Values estimated by a neural network (not first-principles results)

| Crystal | Space group | Theory | C66 [GPa] |
|---|---|---|---|
| Mg15O28 | P1 | ML-r2SCAN+U | 66.1 |
| ZrFePtB2 | I-4m2 | ML-DFT (r2SCAN) | 187.5 |
| Ti2Nb2BiSeS4 | P2/m | ML-r2SCAN+rVV10 | 53.8 |
| AlGaAg2Te4 | P-1 | ML-r2SCAN+rVV10 | 19.3 |
| Pa2O5 | Pmmn | ML-DFT (r2SCAN) | 40.5 |
| TaVRu | Imma | ML-DFT (r2SCAN) | 84.9 |
| CaCuF4 | Cmc21 | ML-DFT (r2SCAN) | 24.7 |
| Ge2O2Cl3 | Cc | ML-r2SCAN+U and HSE06 | 6.2 |
| C4H12CuNS5 | Pm | ML-r2SCAN+rVV10 | 5.9 |
| ZnAu2SiTe4 | I-42m | ML-r2SCAN+rVV10 | 25.1 |
| SrPdPt2Si | Imm2 | ML-DFT (r2SCAN) | 37.7 |
| CoSi10W5 | P4mm | ML-DFT (r2SCAN) | 214.2 |